These calculated values have been blurred a little, so none is exact

zinc-blende ZnTe, P on Te moving with a neighbouring V_Te, q = +1
functional: approximate r2SCAN
migration barrier (in all three dimensions): 2.84 eV

wurtzite GaN, In atom occupying a Ga site beside In in place of one Ga atom
functional: approximate HSE06
equilibrium binding energy at mid-gap: -0.42 eV

theta-Al2O3 (C2/m), nearest-neighbor pair of gallium in place of one aluminum atom and fluorine on the oxygen site
functional: approximate HSE06
energy released by the reaction F_O(-1) + Ga_Al(0) → F_O–Ga_Al(-1): 2.2 eV

zinc-blende BAs, vacancy of As next to interstitial H
functional: approximate HSE06
remark: v_As–H_i(0) can rearrange into a lower defect; v_As–H_i can rearrange into a lower defect
ε(+1/0) measured down from the conduction band edge: 1.59 eV

monoclinic HfO2, extra, interstitial H atom paired with an extra, interstitial N atom
functional: approximate HSE06
remark: H_i–N_i can rearrange into a lower defect
CBM-referenced depth of ε(+4/+3): 5.47 eV

HfSiO4 (I41/amd), 1NN complex of H at an interstitial site with the H interstitial
functional: approximate HSE06
defect-pair binding energy for H_i(-1) + H_i(-1) → H_i–H_i(-2): -0.19 eV

tetragonal SrTiO3, interstitial Mn atom carrying total charge +2, unpaired electrons: 3
functional: approximate r2SCAN
remark: If the spin changes on the way, to 5 unpaired electrons, the barrier in r2SCAN in the smaller cell could be as low as 1.53 eV
rate-limiting migration barrier (in all three dimensions): 1.64 eV

monoclinic ZrO2, C_O-Sr_Zr complex
functional: approximate HSE06
remark: C_O–Sr_Zr(+4) is lower with its parts further apart; the host may rearrange around C_O–Sr_Zr(+4); C_O–Sr_Zr(+4) may not be converged
transition level above valence band (+4/+2): 3.11 eV